formula	symmetry	functional	ε_2^inter(1.25 eV)
Ba₃Al₄Zn₄	Immm	ML-r2SCAN	21.7
CuNb₃W₂Mo₆	P6₃mc	ML-r2SCAN	49.3
Ta₃Ti₅VC₆O	P6̄m2	ML-r2SCAN	32.2
Ba₂Ca₂La₂Cu₉Ag₉	P3̄m1	ML-r2SCAN	25.8
LaMg₂Rh₄Zn	R3̄m	ML-r2SCAN	28.8
AuBiAs	P213	ML-r2SCAN+rVV10	37.3
Nb₄BTe₈	P4̄2₁m	ML-r2SCAN+rVV10	9.3
Ba₄LaY₂NiPd₈	R3m	ML-r2SCAN	22.0